Predictions of a model fitted to DFT for known or invented materials

When WP2 on AlN(10-10) is calculated with ML-r²SCAN with HSE06 band edges (remark: this method failed a lab check), the electron barrier is 2.1 eV. When a Ti₂N/diamond(001) stack is calculated with ML-r²SCAN with HSE06 band edges (remark: this method failed a lab check), the electron barrier is 4.1 eV. We ran ML-r²SCAN with HSE06 band edges on an OsO₂/ZnO(0001) stack (remark: this method failed a lab check) and found that its electron barrier is 1.0 eV. We ran ML-r²SCAN with HSE06 band edges on a VNi₃/AlN(0001̄) stack (remark: this method failed a lab check) and found that its electron barrier is 2.5 eV. When a CrB/InAlAs₂(001) stack is calculated with ML-r²SCAN with HSE06 band edges (remark: this method failed a lab check), the electron barrier is 0.6 eV. When a MgAg/Si(110) stack is calculated with ML-r²SCAN with HSE06 band edges (remark: this method failed a lab check), the electron barrier is 0.6 eV. When a V/4H-SiC(0001̄) stack is calculated with ML-r²SCAN with HSE06 band edges (remark: this method failed a lab check), the electron barrier is 1.0 eV. We ran ML-r²SCAN with HSE06 band edges on a NiAs₂/Si(001) stack, with Cl segregation (remark: this method failed a lab check) and found that its electron barrier is 0.6 eV. We ran ML-r²SCAN with HSE06 band edges on a ScCo/InGaAs₂(001) stack (remark: this method failed a lab check) and found that its electron barrier is -0.3 eV. When a V₂Ga₅/Si(001) stack is calculated with ML-r²SCAN with HSE06 band edges (remark: this method failed a lab check), the electron barrier is 0.5 eV. When a CoGa/Ge(001) stack is calculated with ML-r²SCAN with HSE06 band edges (remark: this method failed a lab check), the electron barrier is 0.6 eV. When Ta5As4 on GaN(000-1) is calculated with ML-r²SCAN with HSE06 band edges (remark: this method failed a lab check), the electron barrier is 0.9 eV. We ran ML-r²SCAN with HSE06 band edges on a WB₂/AlGaN₂(0001) stack (remark: this method failed a lab check) and found that its electron barrier is 2.3 eV. We ran ML-r²SCAN with HSE06 band edges on an YZn₃/AlGaN₂(0001) stack (remark: this method failed a lab check) and found that its electron barrier is 1.4 eV. When a Zr₃Cu₄Si₂/GaAs(001) stack is calculated with ML-r²SCAN with HSE06 band edges (remark: this method failed a lab check), the electron barrier is 0.5 eV. We ran ML-r²SCAN with HSE06 band edges on a HfGa₂/GaAs(110) stack (remark: this method failed a lab check) and found that its electron barrier is 0.5 eV.